amorphous Si51Nb28Hf21 oxide; ML-r2SCAN+rVV10 (remark: a learned potential made the glass); volumetric mass density: 4.04 g/cm^3
amorphous (ZrO2)0.851(Al2O3)0.149; ML-r2SCAN+rVV10 (remark: a learned potential made the glass); tensile modulus: 144 GPa
amorphous Ga77Te15S8; ML-r2SCAN+rVV10 (remark: a learned potential made the glass); volumetric mass density: 5.32 g/cm^3
NiPtO3 in R-3, (0001) slab; ML-r2SCAN+U; specific surface energy: 0.89 J m⁻²
CuMnGaS3 in Cm; ML-DFT (r2SCAN); r2SCAN high-frequency relative permittivity: 6.77
TaNbMnFe in F-43m; ML-DFT (r2SCAN); intraband plasma frequency: 4.33 eV
ZrIrPdIn in F-43m; ML-DFT (PBEsol); intrinsic resistivity at 300 K: 42.6 μΩ·cm
Gd3Al9FeNi in C2/m; ML-DFT (r2SCAN); predicted VBM–CBM gap: 0.00 eV
ScNb2C2 in R-3m; ML-DFT (r2SCAN); elastic shear modulus: 101 GPa
amorphous Ga11In3Te86; ML-r2SCAN+rVV10 (remark: a learned potential made the glass); per-atom formation energy: -0.02 eV/atom
Cr(110)/olivine-type Mg2SiO4(100); ML-r2SCAN+rVV10 with HSE06 band edges; Ec − EF at the interface: 2.74 eV
Pt3Zn contact on Si(100); ML-r2SCAN with HSE06 band edges (remark: this method failed a lab check); Ec − EF at the interface: 0.67 eV
bilayer Ta3SeI7; ML-r2SCAN+rVV10 (remark: this method failed a lab check); separation energy per unit area: 0.264 J m⁻²
Gd2CdO4 in Cmce; ML-r2SCAN and HSE06; static relative permittivity: 17.9
PbTiO3/Ba0.5Sr0.5Zr0.25Hf0.75O3 heterojunction on a (001) SrZr0.25Ti0.75O3 substrate; an ML model of a dielectric-dependent hybrid + spin-orbit coupling (remark: this method failed a lab check); conduction band offset (Ba0.5Sr0.5Zr0.25Hf0.75O3 relative to PbTiO3): 2.01 eV
amorphous (TeO2)0.75(TiO2)0.25; ML-r2SCAN+rVV10 (remark: a learned potential made the glass); tensile modulus: 53 GPa
Zr3Cu4Si2 on GaAs(001); ML-r2SCAN with HSE06 band edges (remark: this method failed a lab check); Ec − EF at the interface: 0.53 eV
Li6MgGa2 in R-3m, (11-23) surface; ML-DFT (r2SCAN); E_vac − EF: 3.23 eV
BaZn2SnSe4 in Ama2; ML-DFT (PBEsol); predicted VBM–CBM gap: 1.45 eV
LaZr6 in Pm-3m, (1 1 0) slab; ML-DFT (r2SCAN); E_vac − EF: 3.50 eV
Ta7Ti9 in Pm-3m; ML-DFT (r2SCAN); E_f: 0.09 eV/atom
Li2Mg3Ga2Te2Se5 in P-3m1; ML-hybrid DFT (HSE06); predicted VBM–CBM gap: 1.18 eV
Ga(010) on Co-ended CoSi(111) (FeSi structure); ML-r2SCAN+rVV10 (remark: this method failed a lab check); interface separation energy: 2.52 J m⁻²
amorphous Ge29Si5As9Se57; ML-r2SCAN+D3 (remark: a learned potential made the glass); ΔE_form: -0.16 eV/atom